| compound | space group | method | average linear CTE at 300 K (r2SCAN) [×10⁻⁶ K⁻¹] |
|---|---|---|---|
| Na3Ti3Fe3BiAs3 | P-3m1 | ML-r2SCAN, quasi-harmonic to first order | 17.9 |
| RhNi12 | I4/mmm | ML-r2SCAN, quasi-harmonic to first order | 11.4 |